Estimates for ideal, clean interfaces

| compound | functional | remark | work of separation [J/m2] |
|---|---|---|---|
| Fm-3m Co2FeAl(100) on Fm-3m Pt(100) | ML-estimated r2SCAN+rVV10 | - | 5.96 |
| cubic Cu3TaSe4(100)/tetragonal ZnP2(001) | ML-estimated r2SCAN+rVV10 | - | 0.61 |
| P4/mmm MnPt(001) on Pm-3m ScPt3(100) | ML-estimated r2SCAN+rVV10 | - | 5.35 |
| monoclinic Li3TaO4(001)/cubic SrF2(110) | ML-estimated r2SCAN+rVV10 | - | 0.96 |
| tetragonal Mo2N(101)/cubic MgSe2(110) | ML-estimated r2SCAN+rVV10 | this method failed a lab check: work of separation | 3 |
| Pm-3m ScPd3(110) on I4/mmm Mn2Au(103) | ML-estimated r2SCAN+rVV10 | - | 3.05 |
| bct In(110)/D8m V5Si3(100) | ML-estimated r2SCAN+rVV10 | - | 3 |
| R-3 CaPtF6(01-12) on Fd-3m Ge(110) | ML-estimated r2SCAN+rVV10 | - | 0.82 |
| Pm-3m ThRh3(110) on P4/nmm ThOS(001) | ML-estimated r2SCAN+rVV10 | this method failed a lab check: work of separation | 2.23 |
| antifluorite Ir2P(100)/CaCu5-type ThIr5(0001) | ML-estimated r2SCAN+rVV10 | - | 5.25 |
| Mo-terminated MoB2(0001) with an Al(001) overlayer | ML-estimated r2SCAN+rVV10 | this method has passed no lab check, and failed one on pairs that react | 4.4 |
| tetragonal AlInAs2(001) [zincblende (100)]/tetragonal Bi2OS2(001) | ML-estimated r2SCAN+rVV10 | - | 0.63 |
| hexagonal WC(10-10)/cubic CoSi(110) | ML-estimated r2SCAN+rVV10 | - | 3.38 |
| cubic Cu3TaSe4(100)/cubic ZnGa2O4(100) | ML-estimated r2SCAN+rVV10 | - | 1.21 |
| Pnnm Bi2O2S(011) on Amm2 BaTiO3(100) | ML-estimated r2SCAN+rVV10 | - | 1.05 |
| orthorhombic WTe2(001)/body-centered cubic Nb(110) | ML-estimated r2SCAN+rVV10 | - | 1.62 |
| Fd-3m C(100) on P4/nmm NdSF(001) | ML-estimated r2SCAN+rVV10 | - | 1.61 |
| hexagonal YSF(0001)/tetragonal Ag2BaGeS4(001) | ML-estimated r2SCAN+rVV10 | - | 0.69 |
| hexagonal Hf5Si3(10-10)/orthorhombic CrB(010) | ML-estimated r2SCAN+rVV10 | - | 4.63 |
| cubic HfRu(111)/L12 ThRh3(111) | ML-estimated r2SCAN+rVV10 | - | 3.92 |
| SrF2(110) with an Y(0001) overlayer | ML-estimated r2SCAN+rVV10 | this method failed a lab check: a work of adhesion's change between two substrates | 0.82 |
| Rh(111) on MoC(10−11) (tungsten carbide structure) | ML-estimated r2SCAN+rVV10 | this method has passed no lab check, and failed one on pairs that react | 4.59 |
| body-centered cubic Na(100)/tetragonal AlInAs2(001) [zincblende (100)] | ML-estimated r2SCAN+rVV10 | this method failed a lab check: work of separation | 1.09 |
| tetragonal TiGa3(112)/cubic NaCl(100) | ML-estimated r2SCAN+rVV10 | this method failed a lab check: work of separation | 0.31 |
| orthorhombic CaH2(001)/orthorhombic LaYO3(110) | ML-estimated r2SCAN+rVV10 | - | 1.22 |
| CsCl-type TiRe(100)/monoclinic Nb2Se(001) | ML-estimated r2SCAN+rVV10 | - | 2.74 |
| tetragonal HfH2(101)/monoclinic HfZrO4(001) [ferroelectric hafnia (100)] | ML-estimated r2SCAN+rVV10 | this method failed a lab check: work of separation | 1.75 |
| MoSi2-type OsAl2(101)/tetragonal Ag4SiO4(111) | ML-estimated r2SCAN+rVV10 | - | 3.07 |
| cubic YSe(100)/cubic NbN(100) | ML-estimated r2SCAN+rVV10 | - | 1.09 |
| bcc Cs(110)/tetragonal BiOI(001) | ML-estimated r2SCAN+rVV10 | this method failed a lab check: work of separation | 0.66 |
| ε-GaSe(0001)/orthorhombic Cu2CdGeS4(010) | ML-estimated r2SCAN+rVV10 | - | 0.27 |
| rhombohedral RbSmSe2(10-14)/tetragonal PtS(110) | ML-estimated r2SCAN+rVV10 | - | 0.77 |